YSnGe3Bi3S10 in P21/m was studied in ML-r2SCAN+rVV10, where its highest phonon frequency equals 360 cm-1.
Within ML-r²SCAN, Y3NiPd8Ru2 in Pmm2, no. 25 is found to have a highest phonon frequency of 250 cm-1.
Within ML-r2SCAN+U, VCu2PO7 in Imm2 is found to have a highest phonon frequency of 1139 cm-1.
ScMg in Pm-3m, no. 221 was studied in ML-r²SCAN, where its highest phonon frequency equals 277 cm-1.
Within ML-r2SCAN+rVV10, Gd3CdAlS7 in P6_3, no. 173 is found to have a highest phonon frequency of 486 cm-1.
SrPtSeS in I4mm, no. 107 was studied in ML-r2SCAN+rVV10, where its highest phonon frequency equals 338 cm-1.
Within ML-r²SCAN, Sc4ZnIn3 in P4/mmm, no. 123 is found to have a highest phonon frequency of 246 cm-1.
SnB2O3F2 in R3, no. 146 was studied in ML-r²SCAN, where its highest phonon frequency equals 1252 cm-1.
Li6Bi3TeAs3S2 in C2, no. 5 was studied in ML-r2SCAN+rVV10, where its highest phonon frequency equals 423 cm-1.
CeCo2Ge2 in P-3m1, no. 164 was studied in ML-r²SCAN, where its highest phonon frequency equals 261 cm-1.
Within ML-r²SCAN, Ca3ZnON2 in P4/mmm, no. 123 is found to have a highest phonon frequency of 766 cm-1.
Within ML-r2SCAN+U, MnRu2W2O10 in P1, no. 1 is found to have a highest phonon frequency of 844 cm-1.
Rb8In11As6Au4 in C2/c was studied in ML-r²SCAN, where its highest phonon frequency equals 218 cm-1.
PbPdS2 in Cmcm, no. 63 was studied in ML-r2SCAN+rVV10, where its highest phonon frequency equals 361 cm-1.
potassium hexafluoroarsenate in R-3, no. 148 was studied in ML-r²SCAN, where its highest phonon frequency equals 743 cm-1.
Within ML-r2SCAN+rVV10, ZnGaSbTe in R3m, no. 160 is found to have a highest phonon frequency of 237 cm-1.
Within ML-r²SCAN, Li5Si2 in R-3m is found to have a highest phonon frequency of 500 cm-1.
Within ML-r2SCAN+U, MnPtF6 in R-3, no. 148 is found to have a highest phonon frequency of 620 cm-1.
Ti3GeO8 in I-42m, no. 121 was studied in ML-r²SCAN, where its highest phonon frequency equals 853 cm-1.
Rb4CdBr6 in R-3c was studied in ML-r2SCAN+rVV10, where its highest phonon frequency equals 155 cm-1.
Within ML-r2SCAN+rVV10, YSiBO5 in P2_1/c, no. 14 is found to have a highest phonon frequency of 1228 cm-1.
SrTi2CrP2S7O3 in I4_1/a, no. 88 was studied in ML-r2SCAN+U, where its highest phonon frequency equals 949 cm-1.
DyLuO4 in I4_122, no. 98 was studied in ML-r2SCAN+U, where its highest phonon frequency equals 839 cm-1.
Ni3Pd3S8 in R-3m was studied in ML-r²SCAN, where its highest phonon frequency equals 391 cm-1.
Y3FeO6 in Cmc2_1, no. 36 was studied in ML-r2SCAN+U, where its highest phonon frequency equals 672 cm-1.
BaCaTa2Sb2O12 in P-1, no. 2 was studied in ML-r²SCAN, where its highest phonon frequency equals 876 cm-1.
KBi4F13 in I-4, no. 82 was studied in ML-r²SCAN, where its highest phonon frequency equals 471 cm-1.
Y2MgCoO6 in R-3, no. 148 was studied in ML-r2SCAN+U, where its highest phonon frequency equals 709 cm-1.
Within ML-r2SCAN+rVV10, YI3 in R-3 is found to have a highest phonon frequency of 207 cm-1.
sulfohalite (Na6(SO4)2ClF) was studied in ML-r²SCAN, where its highest phonon frequency equals 1190 cm-1.
Within ML-r²SCAN, La3ZrGa2Pd6 in P4/mmm is found to have a highest phonon frequency of 196 cm-1.
YCuMnO4 in P2/m was studied in ML-r2SCAN+U, where its highest phonon frequency equals 715 cm-1.